Estimated by a model fitted to DFT

cubic LaPt2(111)/cubic Ir2P(100) stack; ML-r2SCAN+rVV10; work of separation (WoS) 4.33 J m⁻²
tetragonal V3B2(201)/hexagonal ThNi2(10-10) stack; ML-r2SCAN+rVV10; work of separation (WoS) 4.79 J m⁻²
orthorhombic CrB(010)/cubic CdS(100) stack; ML-r2SCAN+rVV10 (remark: this method failed a lab check: work of separation); work of separation (WoS) 2.35 J m⁻²
tetragonal CoPt(100)/monoclinic MoTe2(001) stack; ML-r2SCAN+rVV10; work of separation (WoS) 1.48 J m⁻²
cubic HfO2(111)/rhombohedral B6P(0001) stack; ML-r2SCAN+rVV10; work of separation (WoS) 2.18 J m⁻²
hexagonal WC(11-20)/cubic SrCl2(110) stack; ML-r2SCAN+rVV10 (remark: this method failed a lab check: work of separation); work of separation (WoS) 1.08 J m⁻²
tetragonal ZrH2(101)/monoclinic BiO2(100) stack; ML-r2SCAN+rVV10 (remark: this method failed a lab check: work of separation); work of separation (WoS) 2.53 J m⁻²
rhombohedral Pt3Te4(0001)/hexagonal NbN(10-12) stack; ML-r2SCAN+rVV10; work of separation (WoS) 2.09 J m⁻²